Properties predicted by machine learning:

Task: estimate the ML-r2SCAN+rVV10 result for MoTe2(0001) [P63/mmc] on top of LaAsTe(101) [Pnma] (remark: this method failed a lab check).
Answer: W_sep 0.36 J m⁻²

Q: What does ML-r2SCAN give for Dy2SrS4 in Pnma (T = 300 K)?
A: The κ_L (isotopically pure) is 2.40 W/m-K.

Task: estimate the ML-r2SCAN+rVV10 result for 1L MoSi2N4 in contact with NbS2.
Answer: unrelaxed interfacial cleavage energy 0.32 J m⁻²

Q: What does ML-r2SCAN give for AlCo2Si2 in P-3m1?
A: The ρ(300 K) is 7.9 μΩ-cm.

Task: estimate the ML-r2SCAN+rVV10 result for LaScS3 in P21/m.
Answer: direction-averaged phonon thermal conductivity of the isotopically pure crystal at 300 K from the Boltzmann transport equation with r2SCAN 2.83 W/m-K

Q: What does ML-r2SCAN+rVV10 with HSE06 band edges give for antisite sodium on the gallium sublattice in GaNa3K6Sb4 in P63/mmc (remark: further charges may be stable)?
A: The (0/-) level relative to the valence band maximum is 0.55 eV.

Q: What does ML-r2SCAN give for Al2LaCaO5F in Amm2?
A: The hole eff. mass is 1.54 m0.

Q: What does ML-r2SCAN give for Cu2Pd3Hf2 in C2/m?
A: The bare plasma frequency ω_pl is 3.73 eV.

Task: estimate the ML-r2SCAN result for Sm2IrTe4 in P-4m2.
Answer: formation energy per atom -1.13 eV per atom

Q: What does an ML model of a dielectric-dependent hybrid with spin–orbit coupling give for the Bi0.5Y0.5GaO3/SrSnO3 interface on SrZr0.25Ti0.75O3(001) (remark: this method failed a lab check)?
A: The conduction band step from Y0.5Bi0.5GaO3 to SrSnO3 is -1.25 eV.

Q: What does ML-r2SCAN give for SnIn2Cd in P4/mmm?
A: The bare plasma frequency ω_pl is 9.18 eV.

Task: estimate the ML-r2SCAN+rVV10 result for amorphous aluminum hafnium bismuth titanium oxide (Hf/(Al+Hf+Bi+Ti) = 0.25, Bi/(Al+Hf+Bi+Ti) = 0.21, Ti/(Al+Hf+Bi+Ti) = 0.07) (remark: a learned potential made the glass).
Answer: Young's modulus 114 GPa